## MgTi2Zn5Pt2 [P4mm]
ML-DFT (r2SCAN) results
reflectivity at 450 nm: 50.8 %

## BaLa2F [Fd-3m]
ML-r2SCAN+rVV10 results
reflectivity at 450 nm: 57.2 %

## Na2MgPb [Cmcm]
ML-DFT (r2SCAN) results
reflectivity at 450 nm: 60.0 %

## ScRuMgAl [F-43m]
ML-DFT (r2SCAN) results
reflectivity at 450 nm: 50.6 %

## La3Y2Bi4As [R3m]
ML-r2SCAN+rVV10 results
reflectivity at 450 nm: 41.1 %

## Sc2CoPt [P4/mmm]
ML-DFT (r2SCAN) results
reflectivity at 450 nm: 42.8 %

## Tm2Ni2Al [Immm]
ML-DFT (r2SCAN) results
reflectivity at 450 nm: 52.3 %

## Ta2Ru3Pd3 [Cmcm]
ML-DFT (r2SCAN) results
reflectivity at 450 nm: 60.7 %

## BaV3In3 [Pmmn]
ML-DFT (r2SCAN) results
reflectivity at 450 nm: 50.4 %

## In8Pd [P4/nmm]
ML-DFT (r2SCAN) results
reflectivity at 450 nm: 84.1 %

## TiFe7 [I4/mmm]
ML-DFT (r2SCAN) results
reflectivity at 450 nm: 52.7 %

## K3Ge2Sn3 [Cmcm]
ML-DFT (r2SCAN) results
reflectivity at 450 nm: 46.2 %